Approximate values from a learned model for real and hypothetical materials

DyFeCo3Ga (Cccm)
functional: ML-r2SCAN meta-GGA
imaginary part of the dielectric constant due to interband transitions at 1.25 eV: 33

Hf6Ti9Cr2B11Au3 (I4/mmm)
functional: ML-r2SCAN meta-GGA
imaginary part of the dielectric constant due to interband transitions at 1.25 eV: 28